Machine-learning estimates, not calculations

Formula, Functional, Remark, Work of separation [J/m²]
R-3m RbNdO2(10-14) on Fm-3m Rb2Se(110), ML-estimated r2SCAN+rVV10, -, 0.41
tetragonal Sr2Nb5O9 (001)/cubic Ca (100) stack, ML-estimated r2SCAN+rVV10, -, 1.59
tetragonal YB4 (100)/fcc Au (100) stack, ML-estimated r2SCAN+rVV10, -, 2.77
hexagonal Ti2GaC (0001)/α-Ta (111) stack, ML-estimated r2SCAN+rVV10, -, 4.05
Td-WTe2 (001)/chalcopyrite ZnSnSb2 (101) stack, ML-estimated r2SCAN+rVV10, this method failed a lab check: work of separation, 0.35
P63/mmc V2AlC(0001) on Fm-3m KI(110), ML-estimated r2SCAN+rVV10, this method failed a lab check: work of separation, 0.78
orthorhombic CaAg (111)/rhombohedral NiS (11-20) stack, ML-estimated r2SCAN+rVV10, -, 2.15
Au (111) on B-terminated AlB2 (0001), ML-estimated r2SCAN+rVV10, "this method has passed no lab check, and failed one on pairs that react", 2.09
orthorhombic Ba2ZnBi2 (110)/rhombohedral InSe (0001) stack, ML-estimated r2SCAN+rVV10, -, 0.38
Fm-3m NiSi2(110) on Fm-3m Pt(100), ML-estimated r2SCAN+rVV10, -, 4.49
α-MoGe2 (001)/hexagonal LiO (0001) stack, ML-estimated r2SCAN+rVV10, this method failed a lab check: work of separation, 0.99
cubic NbC (100)/tetragonal RbN3 (101) stack, ML-estimated r2SCAN+rVV10, this method failed a lab check: work of separation, 0.58
Fdd2 PtF4(100) on R-3 CaSnO3(0001), ML-estimated r2SCAN+rVV10, -, 1.38
Fdd2 Y3Ge5(001) on Fm-3m Pt(100), ML-estimated r2SCAN+rVV10, -, 4.76
fcc Rh (111)/hexagonal Pd2Si (11-21) stack, ML-estimated r2SCAN+rVV10, -, 4.23
rhombohedral MgTiO3 (0001)/orthorhombic RuP2 (010) stack, ML-estimated r2SCAN+rVV10, -, 0.51
CrB-type TaB (010)/cubic LaS (100) stack, ML-estimated r2SCAN+rVV10, -, 2.24
orthorhombic MoP2 (021)/tetragonal CoPt (001) stack, ML-estimated r2SCAN+rVV10, -, 3.69
fcc Cu (110)/hexagonal V2AlC (0001) stack, ML-estimated r2SCAN+rVV10, -, 4.15
tetragonal Mn2Au (001)/cubic ScSb (100) stack, ML-estimated r2SCAN+rVV10, -, 1.83
cubic Fe4N (100)/orthorhombic MgGeN2 (010) stack, ML-estimated r2SCAN+rVV10, this method failed a lab check: work of separation, 2.98
trigonal TiSe2 (0001)/orthorhombic TlF3 (010) stack, ML-estimated r2SCAN+rVV10, this method failed a lab check: work of separation, 0.42
hexagonal BaNiO3 (10-10)/cubic CsPbF3 (100) stack, ML-estimated r2SCAN+rVV10, -, 0.57
cubic TaIr3 (111)/hexagonal Cr2AlC (0001) stack, ML-estimated r2SCAN+rVV10, -, 6.37